According to ML-DFT-HSE06, the yttrium silver tin sulfide YAgSnS4 (space group Imma) has an electronic polarizability α_e of 25.7 Å³ per formula unit.